Properties predicted by machine learning for materials that may not exist:

[ML-r2SCAN+rVV10] a-C0.7Si0.25B0.05 (density 1.640 g/cm³) (remark: a learned potential made the glass): elastic modulus (E) = 101 GPa
[ML-r²SCAN] Ge4Rh3Ir in Pmm2: resistivity ρ at 300 K = 31 micro-ohm cm